Machine-learning estimates, not calculations

Compound & Space group & Case & Functional & Remark & Result \\
\hline
monoclinic HfO2 & - & Co–C defect pair (Co_i–C_O) & estimated HSE06 & shallow levels aren't counted & transition level above valence band (+5/+3) 2.21 eV \\
2H-WSe2 & P6_3/mmc & Ti–P defect pair (TiW–PSe) & estimated HSE06 & shallow levels aren't counted & transition level above valence band (0/-1) 0.29 eV \\
cubic BN & F-43m & C–Si defect pair (C_i–Si_B) & estimated HSE06 & shallow levels aren't counted & transition level above valence band (+2/+1) 1.22 eV \\
3C-SiC & F-43m & Mg–Cl defect pair (MgC–ClC) & estimated HSE06 & shallow levels aren't counted & transition level above valence band (+1/0) 2.13 eV \\
ceria (CeO2) & - & Sr–I defect pair (SrCe–IO) & surrogate HSE06 & shallow levels aren't counted & transition level above valence band (+1/-1) 1.15 eV \\
beta-Si3N4 & P63/m & Li on Si's site next to interstitial O & surrogate HSE06 & shallow levels aren't counted & transition level above valence band (-2/-3) 2.79 eV \\
diamond cubic Si & Fd-3m & Al on Si's site next to interstitial vanadium (V, which isn't a vacancy) & ML-estimated HSE06 & shallow levels aren't counted & transition level above valence band (+2/+1) 0.02 eV \\
CuAu-type In0.5Ga0.5As & - & Ca–Ca defect pair (CaIn–CaGa), an ordered alloy & ML-HSE06 & shallow levels aren't counted & transition level above valence band (0/-1) 0.07 eV \\